# Neural-network predictions for real and hypothetical materials

PaRbSb₂ (R3̄m) / ML-r²SCAN+rVV10 / electron band mass: 9.6 m_e